Estimates for ideal, clean interfaces

ML-estimated r2SCAN+rVV10 run on film of AuZn(111) on AlSb(111)A (remark: this method failed a lab check: work of separation) finished: work of separation W_sep = 1.66 J/m²
ML-estimated r2SCAN+rVV10 run on film of ZrGe2(001) on RbI(100) (remark: this method failed a lab check: work of separation) finished: work of separation W_sep = 0.4 J/m²